ML estimates for real and hypothetical materials.

Within ML-r2SCAN, the Pt2Sn3/N-terminated diamond(110) interface is found to have an areal energy density of the interface of 5.1 J/m^2.
the La3In/CdSe(0001) interface was studied in ML-r2SCAN, where its areal energy density of the interface equals -2.9 J/m^2.
Within ML-r2SCAN, the AgZn/GaN(10-10) interface is found to have an areal energy density of the interface of 1.4 J/m^2.
Within ML-r2SCAN, the ScNi2/α-Ga2O3(0001) interface is found to have an areal energy density of the interface of -3.3 J/m^2.
ZrZn2 on Si(001), with segregated Ti was studied in ML-r2SCAN, where its areal energy density of the interface equals 0.2 J/m^2.
the La5Si3/CdSe(000-1) interface was studied in ML-r2SCAN, where its areal energy density of the interface equals -2.1 J/m^2.
the Ti3Pt/InGaP2(110) interface was studied in ML-r2SCAN, where its areal energy density of the interface equals -0.2 J/m^2.
Within ML-r2SCAN, WNi4 on GaAs(110) is found to have an areal energy density of the interface of 0.9 J/m^2.
the Cr3Ga/InGaP2(001) interface was studied in ML-r2SCAN, where its areal energy density of the interface equals 1.2 J/m^2.
Within ML-r2SCAN, the Hf/GaN(10-10) interface is found to have an areal energy density of the interface of -2.6 J/m^2.
the Ti2N/GaAs(100) interface was studied in ML-r2SCAN, where its areal energy density of the interface equals 0.9 J/m^2.
Within ML-r2SCAN, the Y5Si3/InGaP2(110) interface is found to have an areal energy density of the interface of -1.2 J/m^2.
the ScNiSi/ZnS(001) interface was studied in ML-r2SCAN, where its areal energy density of the interface equals -0.2 J/m^2.
MgPd on BAs(001) was studied in ML-r2SCAN, where its areal energy density of the interface equals 0.6 J/m^2.
Nb4N5 on c-BN(110) was studied in ML-r2SCAN, where its areal energy density of the interface equals 3.8 J/m^2.
Sc2Pt on Si(110) was studied in ML-r2SCAN, where its areal energy density of the interface equals 0.1 J/m^2.